Machine-learning estimates, not calculations

ML-HSE06 run on CuAu-I ordered InGaAs2, Si_In-Zn_In complex, an ordered alloy finished: charge-neutral pair binding energy = 0.88 eV
surrogate HSE06 run on cubic CaF2, substitutional gallium on the calcium sublattice paired with an extra, interstitial chromium atom finished: binding energy (positive if they attract) (Ga_Ca(0) + Cr_i(0) → Ga_Ca–Cr_i(0)) = 1.6 eV